At the ML-r2SCAN+U level, Na2CuO2 (Immm) shows a formation energy per atom of -1.3 eV atom⁻¹. At the ML-DFT-r2SCAN level, Rb2SF6 (P-3m1) shows a formation energy per atom of -2.4 eV atom⁻¹.